amorphous 66SiO<sub>2</sub>·19.3GeO<sub>2</sub>·13.2CaO·1.5B<sub>2</sub>O<sub>3</sub>; ML-r²SCAN+rVV10 (remark: a learned potential made the glass); bond length (mean): 1.780 Å
interface of Ge with Hg<sub>0.625</sub>Mg<sub>0.375</sub>S<sub>0.75</sub>Te<sub>0.25</sub> on InP(001); ML-HSE06+SOC; estimated band gap of the second layer: 1.03 eV